Estimates, from a fitted model

For each compound: ML-estimated band-gap energy [eV]; ML-estimated characteristic Debye temperature [K]
CsCd<sub>0.09</sub>Tl<sub>0.81</sub>Cl<sub>3</sub>: 2.45 136
BSe<sub>3</sub>Y (Pna2<sub>1</sub>, no. 33): 2.14 250
Cs<sub>2</sub>SnSb<sub>2</sub>Se<sub>6</sub>: 1.36 146
DyLuO3: 5.75 395
NiSiO<sub>3</sub>: 4.65 663
AgCdBO<sub>3</sub>: 2.82 286
Co<sub>2</sub>KGdO<sub>4</sub>: 2.26 356
Tb<sub>6</sub>ZnGe<sub>2</sub>Se<sub>14</sub>: 1.84 236
TaNiNS<sub>2</sub>: 0.84 307
Mo<sub>0.72</sub>W<sub>0.28</sub>S<sub>2</sub> (P6<sub>3</sub>/mmc, no. 194): 1.96 294
Ge0.35Sn0.65S: 1.29 234
LaMg2NiO7: 1.65 501
Ag7.01Rb0.99GeS6: 1.49 170
Cu<sub>1.86</sub>Li<sub>0.14</sub>ZnSiS<sub>4</sub>: 3.00 358
Ni<sub>2</sub>NaF<sub>7</sub>: 2.22 340
potassium tantalum copper sulfide K2TaCuS4: 2.93 187
Al<sub>2</sub>MgSe<sub>2</sub>S<sub>2</sub>: 3.66 316
FeK<sub>2</sub>S<sub>2</sub>O<sub>8</sub>: 3.40 382
Na<sub>4</sub>MgGe<sub>2</sub>S<sub>6</sub>: 3.14 294
Y<sub>4</sub>FeSb<sub>2</sub>S<sub>10</sub>: 1.00 287
Y3Cu0.98SnTl0.02S7: 2.19 295
Gd2Sn2S7: 1.56 286
Ca<sub>2</sub>Sb<sub>2</sub>Se<sub>3</sub>O<sub>2</sub>: 1.43 223
SbTeAsS<sub>2</sub>: 1.05 193
GaSb<sub>0.97</sub>Bi<sub>0.03</sub>: 0.59 265
Y1.97Eu0.03O2S: 4.74 458
Na13GdTe4Ir2O24: 1.69 376
Ga<sub>1.6</sub>Bi<sub>0.4</sub>O<sub>3</sub>: 3.44 412
BiKSCl<sub>2</sub> (Cmcm, no. 63): 1.77 177
RuSi<sub>0.51</sub>Ge<sub>0.49</sub>: 0.19 425
Bi<sub>3</sub>BaRb<sub>6</sub>K<sub>3</sub>S<sub>10</sub>: 2.09 166
P63mc CdS0.15Se0.85: 1.78 187